A fitted model's guesses for known or invented materials

When La2CuAgBi4 [#115] is calculated with ML-r2SCAN+rVV10, the estimated Eg is 0.00 eV.

When amorphous Cu39In27Sn18Zn16 oxide is calculated with ML-r2SCAN+rVV10 (remark: a learned potential made the glass), the gravimetric density is 6.31 g/cm³.

When CaZnF4(100) surface [#36] (from the bulk band edges) is calculated with ML-r²SCAN, the ionisation energy is 7.41 eV.

When the LaxBi1−xScO3 (x = 0.5)–Sr0.5Ca0.5Sn0.75Ge0.25O3 heterointerface grown on PbSnO3(001) is calculated with an ML model of a dielectric-dependent hybrid with spin–orbit coupling (remark: this method failed a lab check), the valence band offset (La0.5Bi0.5ScO3 relative to Sr0.5Ca0.5Sn0.75Ge0.25O3) is 1.25 eV.

When Bi2Se2Te [Immm] is calculated with ML-r2SCAN+rVV10, the average electron effective mass is 0.141 m_0.

We ran ML-r2SCAN+D3 on a-As0.31Te0.28Sb0.22Si0.13Ga0.06 (remark: a learned potential made the glass) and found that its energy of formation is 0.02 eV/atom.

When Al2(CN2)3(11-20) surface [#167] (from the bulk band edges) is calculated with ML-r²SCAN, the ionisation energy is 7.76 eV.

We ran ML-r2SCAN+rVV10 on K5AgS3 [#59] and found that its average electron effective mass is 0.50 m_0.

We ran ML-r2SCAN with HSE06's shift on amorphous Ba51Pb36Te13 oxide (remark: a learned potential made the glass; this method failed a lab check) and found that its estimated Tauc-plot optical bandgap is 2.77 eV.

We ran ML-r2SCAN+rVV10 on a learned potential's paths on silicon vacancy migration in Dy5SiS5 [#12] (path: the easiest) and found that its activation barrier for hopping is 2.80 eV.

When the As(01-12)–1L MoSSe (Se side down) interface is calculated with ML-r2SCAN+rVV10 with HSE06 band edges (remark: this method failed a lab check), the electron injection barrier is 0.83 eV.

When Li3TaSeS3 [R3m] is calculated with ML-HSE06, the estimated Eg is 3.90 eV.